Machine-learning estimates, not calculations

* Pd2Si(10-10) grown on hexagonal CdS(10-10): ML-estimated r²SCAN+rVV10 (remark: this method failed a lab check: work of separation) ideal work of separation 1.11 J/m2
* LaZn5(11-21) grown on AuI(001): ML-estimated r²SCAN+rVV10 (remark: this method failed a lab check: work of separation) ideal work of separation 0.52 J/m2
* TaAs(103) grown on YB4(100): ML-estimated r²SCAN+rVV10 ideal work of separation 1.97 J/m2
* NbRh3(110) grown on Ru2Si(010): ML-estimated r²SCAN+rVV10 ideal work of separation 4.55 J/m2
* P21/m ZrSe3(001) on Pnma MoO3(100): ML-estimated r²SCAN+rVV10 ideal work of separation 0.24 J/m2
* MoN(10-10) grown on MgPd(100): ML-estimated r²SCAN+rVV10 ideal work of separation 2.59 J/m2
* Fe(110) on ZrN(110): ML-estimated r²SCAN+rVV10 (remark: this method has passed no lab check, and failed one on pairs that react) ideal work of separation 3.79 J/m2
* Li(110) grown on BaMoO3(111): ML-estimated r²SCAN+rVV10 ideal work of separation 1.54 J/m2
* W2C(010) grown on ZrB12(111): ML-estimated r²SCAN+rVV10 ideal work of separation 5.33 J/m2
* Zr(0001) grown on BaO(100): ML-estimated r²SCAN+rVV10 (remark: this method failed a lab check: work of separation) ideal work of separation 1.47 J/m2
* P63/mmc CrSb(10-10) on Fm-3m Ag(111): ML-estimated r²SCAN+rVV10 ideal work of separation 1.34 J/m2
* Fm-3m NbC(100) on R32 Ni3S2(01-12): ML-estimated r²SCAN+rVV10 ideal work of separation 2.45 J/m2
* P42/n Nb3Si(110) on Pm-3m VTc(110): ML-estimated r²SCAN+rVV10 ideal work of separation 5.16 J/m2
* P63/mmc Ti2GaC(0001) on P63/mmc Co(0001): ML-estimated r²SCAN+rVV10 ideal work of separation 5.07 J/m2
* Zn(0001) grown on BaAg5(0001): ML-estimated r²SCAN+rVV10 ideal work of separation 1.64 J/m2
* P6/mmm NbB2(10-11) on Pm-3n Nb3Sn(110): ML-estimated r²SCAN+rVV10 ideal work of separation 4.4 J/m2